A fitted model's guesses for materials that may not exist (not first-principles results):

Crystal; Space group; Functional; Remark; Result
ZnGa₃Sb; P2₁/m, no. 11; ML-r2SCAN; -; Drude plasma frequency 4.7 eV
interface of In₀.₇₅Al₀.₂₅As₀.₅₆₂₅P₀.₄₃₇₅ with In₀.₆₈₇₅Al₀.₁₂₅Ga₀.₁₈₇₅As₀.₅P₀.₅, coherently strained to (001)-oriented GaAs; -; ML-HSE06 + SOC; this method failed a lab check; E_c(In₀.₆₈₇₅Al₀.₁₂₅Ga₀.₁₈₇₅As₀.₅P₀.₅) - E_c(In₀.₇₅Al₀.₂₅As₀.₅₆₂₅P₀.₄₃₇₅) -0.1 eV